Estimates for ideal, clean interfaces

Task: estimate the ML-predicted r²SCAN+rVV10 result for CaTiO₃(010) grown on La₂Si₂O₇(011).
Answer: ideal work of separation 1.26 J m⁻²